Estimates, from a fitted model

Table. ML-estimated bulk modulus [gigapascals].
NaFe2O4 = 94
Be2F5Li (Imma) = 33.9
Fe3K2RbP4BrO14 (P-1, triclinic) = 53
CeAs4HO12 = 65
V5Ge7C = 142
GeCeV (I4/mmm, tetragonal) = 72
CuSeO4 = 54
FeTa2Se4 = 78
CoClS = 33.9
neodymium tin hafnium oxide Nd2Sn1.85Hf0.15O7 (Fd-3m, cubic) = 190
titanium platinum carbide Ti2PtC (P6_3/mmc, hexagonal) = 215
vanadium tungsten oxide V2W2O9 (Fdd2, orthorhombic) = 140
lanthanum boride La2B3 = 94
yttrium germanide YGe3 (I4/mmm, tetragonal) = 78
AlAsTe = 34.7
Ho2SbC = 89
barium arsenide Ba3As2 = 33.5
cobalt oxide Co2O3 = 236
Cu2N2O7 = 26.2
iron silicide FeSi3 = 150
AlCS2 = 54
Ge0.8Sn0.2 = 70
BRhAs = 184
Cu-Ir compound CuIr = 234